Estimates, from a fitted model

For each compound: ML-estimated volume per atom [Å³]; ML-estimated Young's modulus [GPa]; ML-estimated Debye temperature [K]; ML-estimated shear modulus [GPa]
CsGaCuPb₂F₁₄ | 15.41, 39.1, 221, 16
La2DyAgSe5 | 25.4, 76, 226, 30
Aurivillius-phase CaNb₂Bi₂O₉ | 13.30, 126, 370, 52
Mg1.54Zn0.46SiS4 | 19.52, 85, 402, 33
K2Be2PbCl8 | 25.8, 20.9, 186, 8
NaAlH₈N₂Cl₆ | 15.17, 19.4, 260, 7.8
TiPdHg₂ (P4/mmm, #123) | 17.70, 87, 183, 31
Er2Cd3C5O15F2 | 11.55, 96, 376, 36